{"compound": "Np₂Pa₂NbO₁₂", "space_group": "Pmma", "method": "ML-r2SCAN meta-GGA", "vibrational free energy (298 K) [meV/atom]": 27}
{"compound": "ZnFe₈", "space_group": "I4/mmm", "method": "ML-r2SCAN meta-GGA", "size of the spin polarisation at Fermi level [%]": 53.3}
{"compound": "Tl3TiF6", "space_group": "Immm", "method": "ML-r2SCAN+U shifted to the HSE06 gap", "refractive index at long wavelengths": 1.75}
{"compound": "ScAsS", "space_group": "P4/nmm", "method": "ML-r2SCAN meta-GGA", "interband ε2 (1.25 eV)": 8.1}
{"compound": "SrMg₂Al₂Zn₂Ag₄", "space_group": "I4̄", "method": "ML-r2SCAN meta-GGA", "permittivity at 633 nm (ε2)": 19.8}
{"compound": "RaBa₂MgSi₂O₈", "space_group": "P3̄", "method": "ML-r2SCAN shifted to the HSE06 gap", "refractive index at 589 nm (along c)": 1.81}
{"compound": "Y₃Co₉Si₂Ni₃Ge₆", "space_group": "P3̄", "method": "ML-r2SCAN meta-GGA", "Curie Weiss temperature [K]": 85}
{"compound": "PrAl₂W₃N₉", "space_group": "P1̄", "system": "at 300 K", "method": "ML-r2SCAN meta-GGA", "four phonon percent of heat carrying phonons scattering": 6.0}
{"compound": "BaS₃O₁₀", "space_group": "P2₁/c", "method": "ML-r2SCAN + SOC", "r2SCAN gap with the coupling [eV]": 6.04}
{"compound": "BaScCuSe₃", "space_group": "Cmcm", "system": "Ba-on-Sc antisite, in the growth that favours it most", "method": "ML-r2SCAN+rVV10 with HSE06 band edges", "remark": "further charges may be stable", "formation energy with Fermi level at valence band top (charge -1) [eV]": 2.38}
{"compound": "La₇Bi₃", "space_group": "P4̄m2", "method": "ML-r2SCAN meta-GGA", "interband ε2 (1.5 eV)": 20.5}
{"compound": "BaNbAsO₆", "space_group": "P312", "method": "ML-r2SCAN meta-GGA", "elastic constant (C13) [GPa]": 53}
{"compound": "RbBiCr₂O₈", "space_group": "P3̄m1", "method": "ML-r2SCAN meta-GGA", "hole mass (along c) [m_e]": 8.1}
{"compound": "film of cubic CdTe(110) on orthorhombic Ag₃PSe₄(010), coincidence cell 2", "method": "ML-r2SCAN+rVV10", "interface dipole [eV]": -0.14}
{"compound": "La₂Pd₃Sc₂", "space_group": "C2/m", "method": "ML-r2SCAN meta-GGA", "width of hyperbolic range [eV]": 0.000}
{"compound": "MgGa2ZrO6", "space_group": "R3", "method": "ML-r2SCAN meta-GGA", "distance to the next valence band [eV]": 0.003}